Task: estimate the ML-PBE0 result for Sr24CuZn7O32 in Fmmm, #69.
Answer: ρ_calc 5.06 g/cm³

Q: What does ML-r²SCAN give for Ti17CrO3 in P21/c, #14?
A: The 66 component of the elastic stiffness tensor in Voigt notation is 75.7 GPa.

Task: estimate the ML-r²SCAN result for Sr2NiIn in Amm2.
Answer: RMS Fermi velocity 4.41 ×10⁵ m/s

Q: What does ML-HSE give for Cu2SiS3 in Imm2, #44?
A: The optical reflectivity at photon energies below Eg is 0.199.

Task: estimate the ML-r²SCAN result for LaYSc6 in P-6m2, #187.
Answer: ε″ (interband, 2 eV) 20.6

Q: What does ML-r²SCAN give for Li2Cd2Fe3Si in F-43m, #216?
A: The ε″ (interband, 1.25 eV) is 27.8.

Task: estimate the ML-r²SCAN result for In2Os3Ga in P4/mmm, #123.
Answer: DOS at the Fermi level (SOC included) 0.71 per eV per atom

Task: estimate the ML-r²SCAN result for Y3Zn in P4/mmm, #123.
Answer: transverse wave speed cT 2.52 km/s